Machine-learning estimates, not calculations

surrogate r2SCAN+rVV10 predicts that 1T-PtTe2(0001) on a NaCl-type TbN(100) substrate (remark: this method failed a lab check: work of separation) has a W_sep of 0.66 J/m2.
surrogate r2SCAN+rVV10 gives scheelite-type CaZnF4(001) on a cubic C(110) substrate a W_sep of 0.34 J/m2.
surrogate r2SCAN+rVV10 predicts that hexagonal Ru(10-10) on a face-centered cubic Al(110) substrate has a W_sep of 4.26 J/m2.
surrogate r2SCAN+rVV10 predicts that body-centered cubic Nb(110) on a tetragonal PtS(100) substrate (remark: this method failed a lab check: work of separation) has a W_sep of 3.23 J/m2.
surrogate r2SCAN+rVV10 gives cubic HfRu(100) on a MAX-phase Ti2GaN(10-10) substrate a W_sep of 2.92 J/m2.
surrogate r2SCAN+rVV10 gives orthorhombic ZrPtGe(100) on a tetragonal TiAl3(101) substrate a W_sep of 3.6 J/m2.
surrogate r2SCAN+rVV10 gives cubic CsPbBr3(110) on a tetragonal RuIn3(101) substrate a W_sep of 0.65 J/m2.
surrogate r2SCAN+rVV10 predicts that cubic LuPd(110) on a monoclinic InTaO4(010) substrate (remark: this method failed a lab check: work of separation) has a W_sep of 2.66 J/m2.
surrogate r2SCAN+rVV10 predicts that cubic ThN(100) on a tetragonal WO3(001) substrate (remark: this method failed a lab check: work of separation) has a W_sep of 2.6 J/m2.
surrogate r2SCAN+rVV10 gives tetragonal Sn(101) on a trigonal Ti2O(10-10) substrate a W_sep of 3.25 J/m2.
surrogate r2SCAN+rVV10 predicts that P63/mmc Ti(0001) on P63/mmc Pt2B(0001) has a W_sep of 5.87 J/m2.
surrogate r2SCAN+rVV10 gives cubic Ca(100) on an orthorhombic Y3Ge5(001) substrate a W_sep of 1.93 J/m2.
surrogate r2SCAN+rVV10 gives orthorhombic CuTe(001) on a TiSi2(010) [Fddd] substrate a W_sep of 0.71 J/m2.
surrogate r2SCAN+rVV10 predicts that full-Heusler Co2MnSn(100) on a hexagonal Ta2AlC(0001) substrate has a W_sep of 5.19 J/m2.
surrogate r2SCAN+rVV10 gives cubic Ir(111) on a ζ-Fe2N-type W2C(010) substrate a W_sep of 5.72 J/m2.
surrogate r2SCAN+rVV10 gives TaN(10-11) [P-6m2] on a cubic GaAs(110) substrate (remark: this method failed a lab check: work of separation) a W_sep of 2.69 J/m2.
surrogate r2SCAN+rVV10 predicts that NaCl-type PaN(111) on a B1 MgO(100) substrate (remark: this method failed a lab check: work of separation) has a W_sep of 1.11 J/m2.
surrogate r2SCAN+rVV10 gives Cmcm Hf3AlN(001) on Fm-3m SrCl2(111) (remark: this method failed a lab check: work of separation) a W_sep of 0.58 J/m2.
surrogate r2SCAN+rVV10 gives D03 Fe3Si(110) on a trigonal NiTe2(0001) substrate a W_sep of 1.59 J/m2.
surrogate r2SCAN+rVV10 predicts that full-Heusler Co2FeAl(111) on a cubic Na2S(111) substrate (remark: this method failed a lab check: work of separation) has a W_sep of 0.81 J/m2.
surrogate r2SCAN+rVV10 gives rhombohedral Sb(0001) on a cubic BaMoO3(111) substrate a W_sep of 1.38 J/m2.
surrogate r2SCAN+rVV10 gives tetragonal Zr2Ni(211) on a cubic LaSb(100) substrate a W_sep of 1.92 J/m2.
surrogate r2SCAN+rVV10 predicts that Pnnm CrB4(001) on Fm-3m Pt(111) has a W_sep of 4.61 J/m2.
surrogate r2SCAN+rVV10 gives cubic YIr2(110) on a trigonal Li2CeP2(10-11) substrate (remark: this method failed a lab check: work of separation) a W_sep of 2.64 J/m2.
surrogate r2SCAN+rVV10 predicts that cubic VN(100) on a tetragonal PbTiO3(210) substrate (remark: this method failed a lab check: work of separation) has a W_sep of 1.44 J/m2.
surrogate r2SCAN+rVV10 predicts that hexagonal Pd2Ge(10-10) on an orthorhombic RuB2(100) substrate has a W_sep of 3.21 J/m2.
surrogate r2SCAN+rVV10 gives P6/mmm HfB2(0001) on Pnma GdAlO3(110) (remark: this method failed a lab check: work of separation) a W_sep of 2.72 J/m2.
surrogate r2SCAN+rVV10 gives tetragonal WB(112) on a half-Heusler ZrCoBi(100) substrate (remark: this method failed a lab check: work of separation) a W_sep of 3.43 J/m2.
surrogate r2SCAN+rVV10 gives Im-3m W(100) on C2/m TaSb2(20-1) a W_sep of 3.11 J/m2.
surrogate r2SCAN+rVV10 predicts that rhombohedral Ba3W2O9(01-12) on a tetragonal CdSnAs2(110) substrate has a W_sep of 0.54 J/m2.
surrogate r2SCAN+rVV10 predicts that tetragonal FeNi(101) on a rhombohedral Bi(0001) substrate has a W_sep of 1.29 J/m2.
surrogate r2SCAN+rVV10 gives rhombohedral Y2C(0001) on a hexagonal SrPd5(0001) substrate a W_sep of 3.89 J/m2.